β-Ga1.5In0.5O3/β-Ga1.5Al0.5O3 heterostructure, pseudomorphic on β-Ga2O3(010) by an ML model of a dielectric-dependent hybrid with spin–orbit coupling (remark: this method failed a lab check) => valence-band offset (β-In0.5Ga1.5O3 minus β-Al0.5Ga1.5O3) -0.02 eV